Surrogate-model predictions

Task: estimate the ML-HSE06 hybrid DFT result for the complex formed by Ag at the Zr position and Ge at the Zr position (Ag_Zr–Ge_Zr) in monoclinic zirconium dioxide.
Answer: binding energy E_b (energy released on pairing) for (Ag_Zr-Ge_Zr)^{5-} formed from Ag_Zr^{3-} + Ge_Zr^{2-} -0.62 eV

Task: estimate the ML-predicted r2SCAN meta-GGA result for Sn migration by the vacancy mechanism in SiC (F-43m) (3C, on C's site, paired with a vacancy of C, charge 0).
Answer: migration barrier 6.04 eV

Task: estimate the surrogate HSE06 hybrid DFT result for the complex formed by Na at the Hf position and W at the Hf position (Na_Hf–W_Hf) in monoclinic hafnia (P2_1/c).
Answer: binding energy E_b (energy released on pairing) for neutral pair from neutral constituents 4.86 eV

Task: estimate the estimated HSE06 hybrid DFT result for Cl on O's site next to P on Zn's site in wurtzite ZnO (P63mc).
Answer: binding energy E_b (energy released on pairing) for (Cl_O-P_Zn)^{2+} formed from Cl_O^{+} + P_Zn^{+} -0.47 eV

Q: What does estimated HSE06 hybrid DFT give for the complex formed by Ba at the Ga position and Br at the O position (Ba_Ga–Br_O) in monoclinic gallium(III) oxide?
A: The binding energy E_b (energy released on pairing) for (Ba_Ga-Br_O)^{2+} formed from Ba_Ga^{+} + Br_O^{+} is 0.3 eV.